Surrogate-model predictions

1. C-type scandium sesquioxide, Hf incorporated on the Sc sublattice paired with Mn incorporated on the Sc sublattice: ML-predicted HSE06 (remark: shallow levels aren't counted) charge-state transition level (−/2−) referenced to the VBM 5.63 eV
2. wurtzite beryllium monoxide, diffusion of interstitial N, +1 charge state: estimated r2SCAN migration barrier 2.18 eV
3. gallium mononitride, La incorporated on the Ga sublattice paired with P incorporated on the N sublattice: surrogate HSE06 E_bind for La_Ga⁰ + P_N⁰ ⇌ (La_Ga–P_N)⁰ (isolated defects minus complex) -0.38 eV
4. antiferrodistortive strontium titanium trioxide, C interstitial paired with a Fe interstitial: ML-estimated HSE06 E_bind for Cᵢ²⁺ + Feᵢ⁺ ⇌ (Cᵢ–Feᵢ)³⁺ (isolated defects minus complex) 0.19 eV
5. beta-gallium sesquioxide, Li incorporated on the Ga sublattice paired with a Ga self-interstitial: ML-estimated HSE06 (remark: shallow levels aren't counted) charge-state transition level (3+/2+) referenced to the VBM 0.27 eV
6. bixbyite diindium trioxide (Ia-3, No. 206), Cr interstitial paired with a Li interstitial: ML-estimated HSE06 (remark: shallow levels aren't counted) charge-state transition level (2+/+) referenced to the VBM 2.09 eV
7. GeO2 (P42/mnm), Ga migration by the interstitial mechanism, rutile, charge +3: estimated r2SCAN migration barrier 0.33 eV
8. monoclinic ZrO2 (P21/c), P on Zr's site next to Y on Zr's site: ML-estimated HSE06 (remark: shallow levels aren't counted) charge-state transition level (2+/+) referenced to the VBM 0.23 eV
9. ordered Hf₀.₅Zr₀.₅O₂ (Pc, No. 7), Be incorporated on the Zr sublattice paired with a Hf vacancy, ordered arrangement of the alloy atoms: estimated HSE06 E_bind for Be_Zr²⁻ + V_Hf⁰ ⇌ (Be_Zr–V_Hf)²⁻ (isolated defects minus complex) 1.1 eV
10. indium gallium zinc oxide (P2/m, No. 10), Hf incorporated on the In sublattice paired with a Co interstitial, ordered arrangement of the alloy atoms: ML-predicted HSE06 (remark: shallow levels aren't counted) charge-state transition level (4+/3+) referenced to the VBM 0.04 eV
11. cubic diamond (carbon), substitutional Be paired with a Cr interstitial: ML-predicted HSE06 (remark: shallow levels aren't counted) charge-state transition level (2+/+) referenced to the VBM 0.25 eV
12. 4H-carborundum (P6₃mc, No. 186), Ag incorporated on the C sublattice paired with Ge incorporated on the Si sublattice: estimated HSE06 (remark: shallow levels aren't counted) charge-state transition level (2+/+) referenced to the VBM 0.39 eV
13. monoclinic hafnium(IV) oxide, Se incorporated on the O sublattice paired with a Hf self-interstitial: surrogate HSE06 (remark: shallow levels aren't counted) charge-state transition level (3+/2+) referenced to the VBM 3.67 eV
14. YF3 (Pnma), Hf migration by the interstitial mechanism, orthorhombic, charge +2: ML-HSE06 migration barrier 1.76 eV
15. elemental silicon, Na interstitial paired with a Si self-interstitial: estimated HSE06 E_bind for neutral pair from neutral constituents (isolated defects minus complex) 1.06 eV
16. alpha-aluminum(III) oxide (R-3c, No. 167), Si incorporated on the O sublattice paired with a H interstitial: surrogate HSE06 (remark: shallow levels aren't counted) charge-state transition level (+/0) referenced to the VBM 3.34 eV
17. MgO (Fm-3m), Ge migration by the vacancy mechanism, rock-salt, on Mg's site, paired with a vacancy of Mg, charge -2: ML-predicted HSE06 migration barrier 2.24 eV
18. rutile titanium(IV) oxide, diffusion of interstitial Cr, +1 charge state: surrogate r2SCAN migration barrier 1.01 eV
19. alpha-SnO (P4/nmm), La on Sn's site next to Y on Sn's site: surrogate HSE06 E_bind for La_Sn⁻ + Y_Sn⁺ ⇌ (La_Sn–Y_Sn)⁰ (isolated defects minus complex) 0.3 eV
20. β-trisilicon tetranitride (P6₃/m, No. 176), Ge incorporated on the Si sublattice paired with Na incorporated on the Si sublattice: ML-HSE06 (remark: shallow levels aren't counted) charge-state transition level (0/−) referenced to the VBM 1.03 eV
21. indium monophosphide, S incorporated on the P sublattice paired with Ta incorporated on the In sublattice: estimated HSE06 E_bind for neutral pair from neutral constituents (isolated defects minus complex) 0.32 eV
22. zinc monoxide, B incorporated on the Zn sublattice paired with F incorporated on the O sublattice: ML-predicted HSE06 E_bind for Fermi level at the conduction band minimum (isolated defects minus complex) -0.25 eV
23. gallium monoarsenide, C incorporated on the As sublattice paired with W incorporated on the Ga sublattice: ML-HSE06 (remark: shallow levels aren't counted) charge-state transition level (0/−) referenced to the VBM 1.31 eV
24. zinc-blende AlAs (F-43m), C on Al's site next to In on Al's site: ML-estimated HSE06 (remark: shallow levels aren't counted) charge-state transition level (+/0) referenced to the VBM 1.6 eV
25. zinc-blende ZnS (F-43m, No. 216), Li incorporated on the Zn sublattice paired with Mg incorporated on the Zn sublattice: surrogate HSE06 E_bind for Li_Zn⁻ + Mg_Zn⁰ + h⁺ ⇌ (Li_Zn–Mg_Zn)⁰ (isolated defects minus complex) 0.06 eV
26. zinc-blende GaSb (F-43m), As on Sb's site next to Na on Ga's site: surrogate HSE06 E_bind for As_Sb⁰ + Na_Ga⁻ ⇌ (As_Sb–Na_Ga)⁻ (isolated defects minus complex) 0.42 eV
27. bulk 2H-tungsten(IV) sulfide, diffusion of interstitial Pd, +2 charge state: estimated HSE06 migration barrier 0.95 eV
28. h-boron nitride, Al incorporated on the B sublattice paired with a Cl interstitial: ML-estimated HSE06 E_bind for Al_B⁰ + Clᵢ⁻ ⇌ (Al_B–Clᵢ)⁻ (isolated defects minus complex) 1.25 eV
29. aluminium nitride, Be incorporated on the Al sublattice paired with W incorporated on the Al sublattice: estimated HSE06 E_bind for Be_Al⁻ + W_Al⁺ ⇌ (Be_Al–W_Al)⁰ (isolated defects minus complex) 0.63 eV
30. alpha-quartz SiO2 (P3221), Hf on Si's site next to Nb on Si's site: ML-HSE06 E_bind for Hf_Si⁰ + Nb_Si⁻ ⇌ (Hf_Si–Nb_Si)⁻ (isolated defects minus complex) 0.64 eV
31. zinc-blende Si₀.₅Ge₀.₅, B incorporated on the Si sublattice paired with P incorporated on the Si sublattice, ordered arrangement of the alloy atoms: ML-estimated HSE06 E_bind for B_Si⁻ + P_Si⁺ ⇌ (B_Si–P_Si)⁰ (isolated defects minus complex) 0.28 eV
32. 2H-tungsten(IV) selenide, Na incorporated on the W sublattice paired with a Fe interstitial: ML-predicted HSE06 E_bind for Na_W³⁻ + Feᵢ⁺ ⇌ (Na_W–Feᵢ)²⁻ (isolated defects minus complex) 2.34 eV